# Learned estimates of DFT results for real and hypothetical materials

Task: estimate the ML-r2SCAN+rVV10 result for the uranyl selenate (001) surface (space group C2/m).
Answer: ionization potential 8.98 eV